Surrogate-model predictions

ML-estimated r2SCAN+rVV10 run on P21/c Co2Al9(001) on Pm-3m TiIr3(100) finished: work of separation W_sep = 7 J/m2
ML-estimated r2SCAN+rVV10 run on hexagonal Ti(10-11) grown on cubic KMnF3(111) (remark: this method failed a lab check: work of separation) finished: work of separation W_sep = 2.8 J/m2
ML-estimated r2SCAN+rVV10 run on cubic HfC(100) grown on cubic MgAg(111) finished: work of separation W_sep = 1.9 J/m2
ML-estimated r2SCAN+rVV10 run on cubic BaNbO3(110) grown on fluorite-type PtIn2(111) finished: work of separation W_sep = 1 J/m2
ML-estimated r2SCAN+rVV10 run on bcc W(110) grown on tetragonal BaWO4(001) (remark: this method failed a lab check: work of separation) finished: work of separation W_sep = 1.2 J/m2
ML-estimated r2SCAN+rVV10 run on hexagonal Mg(0001) grown on cubic Sc3InN(110) finished: work of separation W_sep = 1.3 J/m2
ML-estimated r2SCAN+rVV10 run on Fm-3m Ba2MgWO6(100) on I4/mmm Sr2TiO4(001) finished: work of separation W_sep = 2.8 J/m2
ML-estimated r2SCAN+rVV10 run on hexagonal AuSn(10-11) grown on tetragonal CaO2(001) (remark: this method failed a lab check: work of separation) finished: work of separation W_sep = 1.2 J/m2
ML-estimated r2SCAN+rVV10 run on Td-WTe2(001) grown on pyrite-type PtAs2(110) (remark: this method failed a lab check: work of separation) finished: work of separation W_sep = 0.5 J/m2
ML-estimated r2SCAN+rVV10 run on rhombohedral PtTe(0001) grown on tetragonal K2PtCl4(100) (remark: this method failed a lab check: work of separation) finished: work of separation W_sep = 0.2 J/m2
ML-estimated r2SCAN+rVV10 run on P-3m1 Er2O2Se(0001) on P63/mmc WSe2(0001) finished: work of separation W_sep = 0.4 J/m2
ML-estimated r2SCAN+rVV10 run on β-Ta2N(10-10) grown on orthorhombic Nb5B6(010) finished: work of separation W_sep = 4.3 J/m2
ML-estimated r2SCAN+rVV10 run on Pnma NiGe(001) on Pm-3n V3Ge(100) finished: work of separation W_sep = 3.4 J/m2
ML-estimated r2SCAN+rVV10 run on ferroelectric orthorhombic HfO2(100) grown on rhombohedral CdCN2(01-12) finished: work of separation W_sep = 1 J/m2
ML-estimated r2SCAN+rVV10 run on hcp Os(10-10) grown on orthorhombic IrSi(101) finished: work of separation W_sep = 4.5 J/m2
ML-estimated r2SCAN+rVV10 run on TiO2(101) (I41/amd) grown on cubic Xe(110) finished: work of separation W_sep = 0.1 J/m2